formula & space group & functional & remark & estimated minimum direct energy gap [eV] \\
\hline
In$_7$F$_9$ & Pa$\bar{3}$ & ML-r²SCAN+rVV10 & - & 1.93 \\
LiMgYF$_6$ & P$\bar{3}$1c & ML-r²SCAN & - & 8.35 \\
LiTaSeO6 & R3 & ML-HSE & - & 3.92 \\
KNd$_2$NbO$_6$ & C2/m & ML-r²SCAN & 4f levels left out & 4.18 \\
AgCuPO$_4$ & P$\bar{1}$ & ML-r²SCAN+rVV10 & - & 1.06 \\
Sr4NiO5 & P-3m1 & ML-r²SCAN+U & - & 3.01 \\
tin(II) phosphite & Cc & ML-HSE & - & 4.70 \\
NdPSe$_2$S$_2$ & P$\bar{1}$ & ML-r²SCAN+rVV10 & 4f levels left out & 1.99 \\
Sn2As2O7 & C2/c & ML-HSE & - & 3.68 \\
CuTi$_2$O$_3$(AlO$_3$) & C2/c & ML-r²SCAN & - & 1.55 \\
ordered Ba$_{0.5}$Ca$_{0.5}$SO$_4$ & C2/m & ML-HSE & - & 7.70 \\
LaNiPuO$_6$ & P2$_1$/c & ML-HSE & - & 2.64 \\